# Learned estimates of DFT results for materials that may not exist

crystal & space group & case & method & result \\
\hline
MgBe2ZnO4 & C2/c & at 300 K & ML-r2SCAN & isochoric heat capacity 3.06 MJ/(m³ K) \\
Sc3Fe2Si3B6S & Pmc21 & - & ML-r2SCAN & hydrostatic bulk modulus 159 GPa \\